A fitted model's guesses for possibly hypothetical materials

Calculations on Zn(0001)/LiCl(001) with ML-r2SCAN+rVV10 (remark: this method failed a lab check) yield an interface separation energy of 0.28 J/m2.
Calculations on O_S in In6 S7 [#11] (in the growth environment that most promotes this defect) with ML-r2SCAN+rVV10 with HSE06 band edges (remark: further charges may be stable) yield a formation energy with the Fermi level at midgap of 0.77 eV.
Calculations on a (100) slab of ABW-type LiZnAsO4·H2O (from the bulk band edges) with ML-r2SCAN yield an ionization energy of 7.46 eV.
Calculations on O_i in Al1 Mo1 Nb1 O7 [#8] with ML-DD-RSH-CAM (remark: further charges may be stable) yield a charge-state transition level (+/0) referenced to the VBM of 2.66 eV.
With ML-HSE06, we obtain for a (112) slab of Mg1 Nb1 O4 Rb1 [#33] (from the bulk band edges) an ionization energy of 7.70 eV.
With ML-r2SCAN+U and HSE06, we obtain for Cl14 F7 Mo2 Si1 V3 [#2] a static relative permittivity of 5.08.
With ML-HSE06 with spin–orbit coupling, we obtain for the interface of In0.125Al0.125Ga0.75As with Ga0.9375In0.0625As (substrate: In0.25Al0.75As(001)) (remark: this method failed a lab check) a VBO (In0.125Al0.125Ga0.75As − In0.0625Ga0.9375As) of -0.09 eV.
With ML-r2SCAN, we obtain for As4 K2 Mg1 O14 Pt1 [#15] a CBM effective mass of 2.68 m₀.
Calculations on the interface of In0.0625Al0.75Ga0.1875As0.5625P0.4375 with GaSb0.0625As0.9375 (substrate: GaAs(110)) with ML-HSE06 with spin–orbit coupling (remark: this method failed a lab check) yield a CBO (GaAs0.9375Sb0.0625 − In0.0625Al0.75Ga0.1875As0.5625P0.4375) of -0.14 eV.
Calculations on a (110) slab of O6 Sb1 Sr2 Y1 [#225] (from the bulk band edges) with ML-r2SCAN yield an ionization energy of 6.13 eV.
Calculations on the (20-1) surface of Hf5C4O [C2/m] with ML-r2SCAN yield a surface energy of 1.85 J/m2.
With ML-r2SCAN+rVV10, we obtain for Ba6AsN3 [R3] a heat of formation of -0.76 eV per atom.